Surrogate-model predictions

* HoTl(100) with an Al(111) overlayer: ML-estimated r2SCAN+rVV10 W_sep 2.25 J/m^2
* Lu(0001) with a Fe3Si(111) overlayer: ML-estimated r2SCAN+rVV10 W_sep 3.43 J/m^2
* F-43m ZrCoBi(100) on I41/amd NbBO4(110): ML-estimated r2SCAN+rVV10 W_sep 1.8 J/m^2
* Bi2In4S9(100) with a VIr3(110) overlayer: ML-estimated r2SCAN+rVV10 (remark: this method failed a lab check: work of separation) W_sep 1.76 J/m^2
* SrWO4(101) with a Nb2Se3(10-1) overlayer: ML-estimated r2SCAN+rVV10 (remark: this method failed a lab check: work of separation) W_sep 0.48 J/m^2
* F-43m CdSe(110) on P63/mmc BaAgP(10-10): ML-estimated r2SCAN+rVV10 W_sep 0.71 J/m^2
* Ce(001)/Li2CO3(001): ML-estimated r2SCAN+rVV10 (remark: this method failed a lab check: a work of adhesion's change between two substrates) W_sep 0.47 J/m^2
* C2/m Ta2Te3(20-1) on P63/mmc Co(0001): ML-estimated r2SCAN+rVV10 W_sep 1.09 J/m^2
* BaSiO3(001) with a BaZnO2(10-10) overlayer: ML-estimated r2SCAN+rVV10 W_sep 1.07 J/m^2
* Fm-3m Co2FeAl(111) on Fm-3m Co2FeGa(111): ML-estimated r2SCAN+rVV10 W_sep 6.37 J/m^2
* MnTiO3(0001) with a ScAlO3(110) overlayer: ML-estimated r2SCAN+rVV10 W_sep 1.96 J/m^2
* Rb2PtS2(011) with a ZrGeTe4(010) overlayer: ML-estimated r2SCAN+rVV10 W_sep 0.26 J/m^2
* NiAs(10-10) with a CoGa(111) overlayer: ML-estimated r2SCAN+rVV10 W_sep 2.91 J/m^2
* Ag(001)/KBr(001): ML-estimated r2SCAN+rVV10 (remark: this method failed a lab check: a work of adhesion's change between two substrates) W_sep 0.38 J/m^2
* CaCN2(01-12) with a LiPb(10-11) overlayer: ML-estimated r2SCAN+rVV10 (remark: this method failed a lab check: work of separation) W_sep 0.87 J/m^2
* TlSbTe2(0001) with a ScPd3(100) overlayer: ML-estimated r2SCAN+rVV10 (remark: this method failed a lab check: work of separation) W_sep 0.94 J/m^2